Machine-learning estimates, not calculations

Q: What does ML-estimated r2SCAN+rVV10 give for the Yb (111) [Fm3̄m]/MoSi₂ (001) [I4/mmm] interface?
A: The separation work is 2.88 J/m².

Q: What does ML-estimated r2SCAN+rVV10 give for the interface between Pb (001) and Sr-terminated SrZrO₃ (010) (remark: this method failed a lab check: a work of adhesion's change between two substrates)?
A: The ideal work of separation (W_sep) is 0.62 J/m².

Task: estimate the ML-estimated r2SCAN+rVV10 result for the CuGaSe₂ (101) [I4̄2d]/TlAsS₂ (001) [P2₁/c] interface.
Answer: separation work 0.36 J/m²

Q: What does ML-estimated r2SCAN+rVV10 give for the interface between Os (0001) and zinc blende-structured SiC (110) (remark: this method failed its lab check)?
A: The ideal work of separation (W_sep) is 4.11 J/m².